# Output of a DFT surrogate for real and hypothetical materials (not calculations)

## orthorhombic BaIrAg2Ga2 (No. 51)
ML-r2SCAN results
absorption of a small sphere in water (400 to 700 nm): 21.6 μm²/μm³

## monoclinic Nb6C5(11-1) grown on tetragonal GeO2(100)
ML-r2SCAN+rVV10 results
shortest distance across: 1.99 Å

## tetragonal CrPd5Pt2 (No. 139)
ML-r2SCAN results
interband ε2 (2 eV): 18.8

## monoclinic Bi6ZnO7(PO4)2 (No. 5), vanadium replacing Bi, growth conditions giving the lowest defect formation energy
ML-r2SCAN with HSE06 band edges results
remark: further charges may be stable
formation energy with Fermi level at valence band top (charge +2): -2.76 eV

## tetragonal V2Al (No. 139)
ML-r2SCAN results
Young's modulus: 218 GPa

## trigonal Na2Zn(CO3)2 (No. 150)
ML-r2SCAN results
hole mass (in the ab plane): 3.8 m_e

## tetragonal Na7O2BrF2 (No. 139)
ML-r2SCAN shifted to the HSE06 gap results
refractive index at 589 nm: 1.58

## orthorhombic Te2SeO7 (No. 31), at 300 kelvin
ML-r2SCAN+rVV10 results
four phonon percent of heat carrying phonons scattering: 13.6

## trigonal ZnMg3 (No. 149)
ML-r2SCAN results
Young's modulus: 59 GPa

## monoclinic BiCdS2I (No. 12)
ML-HSE06 results
reflectance below the gap: 0.222

## cubic NiVRuAl (No. 216)
ML-r2SCAN results
daylight through a 10 nm film: 15.6 %

## triclinic AgPdAlO4 (No. 2)
ML-r2SCAN shifted to the HSE06 gap results
refractive index at long wavelengths: 2.66

## Mg2Rh5PdB2 (P4/mbm)
ML-r2SCAN results
resistivity times mean free path along best axis: 6.73 ×10⁻¹⁶ Ω m²

## tetragonal YGeMoO6 (No. 102)
ML-r2SCAN+U and HSE06 results
strongest infrared line: 382 cm-1

## orthorhombic Zr7Rh2Ga (No. 36)
ML-r2SCAN results
density: 7.38 g/cm³

## monoclinic HfS2O8 (No. 15), F replacing O (F_{O}), growth conditions giving the lowest defect formation energy
ML-r2SCAN with HSE06 band edges results
remark: further charges may be stable
formation energy with Fermi level at valence band top (charge -1): 4.71 eV